| Compound | Symmetry | Theory | Shear elastic modulus [GPa] |
|---|---|---|---|
| AlCuNi₃Y | #10 | ML-DFT-r2SCAN | 69 |